Properties predicted by machine learning for possibly hypothetical materials:

Q: What does ML-r2SCAN give for the (100) surface of TbCoSn2Au [Im-3m]?
A: The surface energy per unit area is 0.91 J m-2.

Task: estimate the ML-r2SCAN result for the (231) surface plane of tetragonal Cu4Mo5Si4 [I4/m, No. 87].
Answer: surface energy per unit area 2.21 J m-2

Q: What does ML-r2SCAN give for the (010) surface plane of monoclinic Al3Sc4C5 [C2/m, No. 12]?
A: The surface energy per unit area is 1.80 J m-2.

Task: estimate the ML-r2SCAN result for the (411) surface plane of cubic Ga8Cu3W2 [I-43d, No. 220].
Answer: surface energy per unit area 1.33 J m-2